Estimates for ideal, clean interfaces

With ML-predicted r2SCAN+rVV10, we obtain for P63/mmc Sr(10-10) on Pnnm Pd2B(110) a work of separation (WoS) of 2.5 J/m2.
With ML-predicted r2SCAN+rVV10, we obtain for the Co2MnSn (100) [Fm-3m]/AuSn (10-11) [P63/mmc] interface a work of separation (WoS) of 2.9 J/m2.
Calculations on the BaF2 (110) [Fm-3m]/SrHBr (001) [P4/nmm] interface with ML-predicted r2SCAN+rVV10 yield a work of separation (WoS) of 0.2 J/m2.
With ML-predicted r2SCAN+rVV10, we obtain for the ZrN (100) [Fm-3m]/LaMg3 (111) [Fm-3m] interface a work of separation (WoS) of 1.6 J/m2.
Calculations on Pm-3m ScPt(111) on Pm-3m AuZn(111) with ML-predicted r2SCAN+rVV10 yield a work of separation (WoS) of 3.1 J/m2.
Calculations on Cu3Au (111)/HfSiO4 (101) (zircon structure) with ML-predicted r2SCAN+rVV10 (remark: this method failed a lab check: a work of adhesion's change between two substrates) yield an interfacial cleavage energy of 1.1 J/m2.
With ML-predicted r2SCAN+rVV10, we obtain for the Mo (110) [Im-3m]/Bi2Te2Se (0001) [R-3m] interface (remark: this method failed a lab check: work of separation) a work of separation (WoS) of 1.8 J/m2.
Calculations on the CoSn2 (110) [I4/mcm]/Li2Te (111) [Fm-3m] interface with ML-predicted r2SCAN+rVV10 (remark: this method failed a lab check: work of separation) yield a work of separation (WoS) of 0.5 J/m2.
With ML-predicted r2SCAN+rVV10, we obtain for the NdMg2 (100) [Fd-3m]/Zn2SnO4 (001) [Imma] [spinel (100)] interface (remark: this method failed a lab check: work of separation) a work of separation (WoS) of 3 J/m2.
With ML-predicted r2SCAN+rVV10, we obtain for I4/mmm In(101) on Fm-3m AgBr(110) (remark: this method failed a lab check: work of separation) a work of separation (WoS) of 0.8 J/m2.
Calculations on the Ni2In3 (10-10) [P-3m1]/HfTe2 (0001) [P-3m1] interface with ML-predicted r2SCAN+rVV10 yield a work of separation (WoS) of 0.9 J/m2.
With ML-predicted r2SCAN+rVV10, we obtain for the Se (10-10) [P3121]/AlGaN2 (100) [Pmc21] [wurtzite (11-20)] interface a work of separation (WoS) of 0.7 J/m2.
With ML-predicted r2SCAN+rVV10, we obtain for the NbSe2 (0001) [P63/mmc]/TiSi2 (001) [Fddd] interface a work of separation (WoS) of 1.2 J/m2.
With ML-predicted r2SCAN+rVV10, we obtain for the Pt3Si (110) [C2/m]/CrBr3 (0001) [R-3] interface (remark: this method failed a lab check: work of separation) a work of separation (WoS) of 0.4 J/m2.
Calculations on I-42m Cu2CdGeTe4(001) on I4/m Ba2CaWO6(110) with ML-predicted r2SCAN+rVV10 yield a work of separation (WoS) of 1 J/m2.
With ML-predicted r2SCAN+rVV10, we obtain for the K2O (111) [Fm-3m]/Ca2AsI (0001) [R-3m] interface a work of separation (WoS) of 0.3 J/m2.